Rough figures, taken from calculations and perturbed at random.

With exchange and correlation described by approximate r²SCAN (VASP, unrelaxed, spin orbit: False), the energy of segregation from the bulk for substitutional Sn on the Si site (site 1, 4 Ti and 3 Ge neighbors) in the amorphous Ti0.62(Si,Ge)0.38 contact film on Si0.5Ge0.5 (sample 3) is 0.44 eV.
For reference, the approximate HSE06+SOC energy of segregation from the bulk for Si-site P at the junction of amorphous Ti0.50(Si,Ge)0.50 with Si0.5Ge0.5 (wide sample no. 3, plane 5, site no. 3, local environment: 1 Ge, 3 Si) is -0.66 eV.
Approximate HSE06+SOC energy of segregation from the bulk for the As-doped a-Ni0.50Si0.50/Si contact (sample 1, dopant on Si site 1 in plane 4, with 4 Si neighbors): -0.4 eV.
Note on the Sb-for-Ge substitution at plane 4, site 3 (1 Ge + 3 Si coordination) in a-Ti0.50(Si,Ge)0.50-on-Si0.5Ge0.5 contact sample 6: energy of segregation from the bulk with approximate HSE06+SOC is about -0.39 eV.
According to approximate r²SCAN (VASP, relaxed), the energy of segregation from the bulk for an amorphous Ti0.50(Si,Ge)0.50 contact to Si0.5Ge0.5 with Se substituted for Si at film site 37 (coordinated to 6 Ti and 1 Si, wide sample 9) equals about -2.7 eV.
For In_Si at the a-Ti0.50Si0.50/Si contact (sample 19, plane 2, site 4, neighbours: 1 Ti, 4 Si), we find the approximate HSE06+SOC energy of segregation from the bulk to be about -1.5 eV.
The predicted energy of segregation from the bulk for Sb for Si in the film (site 2, with 3 Ti and 2 Si as neighbours) at a contact of amorphous Ti0.33Si0.67 on Si, sample 3, using approximate r²SCAN (VASP, relaxed, spin orbit: False), is -1.50 eV.
Within the approximate r²SCAN (VASP, unrelaxed, k points: 4) approximation, the energy of segregation from the bulk for the Ge-site Ga impurity in an a-Ti0.50(Si,Ge)0.50 film contacting Si0.5Ge0.5 (site 1 of sample 13, coordination shell of 5 Ti and 1 Ge) takes the value about -0.61 eV.
For B_Si at the a-Ti0.50Si0.50/Si contact (sample 14, plane 1, site 3, neighbours: 4 Ti, 2 Si), we find the approximate r²SCAN (Ansatz, unrelaxed, k points: 2) energy of segregation from the bulk to be 0.23 eV.
What does approximate r²SCAN (VASP, relaxed) give for the energy of segregation from the bulk of the Sb-doped a-Ti0.50Si0.50/Si contact (sample 23, dopant on Si site 1 in plane 3, with 4 Si neighbors)? about -0.09 eV.
With exchange and correlation described by approximate r²SCAN (VASP, unrelaxed, cutoff ev: 450, datasets: semicore, k points: 2), the energy of segregation from the bulk for the Ga impurity occupying Si site 5 in the amorphous Ti0.50Si0.50 contact film on Si (sample 2, neighbouring atoms: 6 Ti and 3 Si) is -0.52 eV.
With approximate HSE06+SOC, the energy of segregation from the bulk for the B impurity occupying Si site 2 in the amorphous Ti0.33Si0.67 contact film on Si (sample 3, neighbouring atoms: 3 Ti and 2 Si) is -1.1 eV.
In this work, the energy of segregation from the bulk for the Se-for-Ge substitution at plane 4, site 3 (1 Ge + 3 Si coordination) in a-Ti0.33(Si,Ge)0.67-on-Si0.5Ge0.5 contact sample 4 at the approximate HSE06+SOC level is about -0.6 eV.
In the approximate HSE06+SOC description of P substituting for Ge in the amorphous layer at the Ti0.33(Si,Ge)0.67/Si0.5Ge0.5 interface (site 4, coordinated by 2 Ti, 3 Ge and 1 Si, sample 4), the energy of segregation from the bulk is -0.89 eV.
Evaluating the energy of segregation from the bulk for the B impurity occupying Si site 11 in the amorphous Ti0.33Si0.67 contact film on Si (sample 4, neighbouring atoms: 5 Ti and 3 Si) with approximate r²SCAN (VASP, relaxed, force limit: 0.01) gives about -0.7 eV.
In approximate HSE06+SOC, the energy of segregation from the bulk associated with As_Si at the a-Ti0.50Si0.50/Si contact (sample 10, plane 1, site 2, neighbours: 2 Ti, 2 Si) is -1.25 eV.
